melt-quenched amorphous Si₂₇.₃Sr₁₆.₁O₂₈.₃N₂₈.₃ by ML-r²SCAN with HSE06's shift (remark: a learned potential made the glass; this method failed a lab check) → estimated Tauc gap 4.54 eV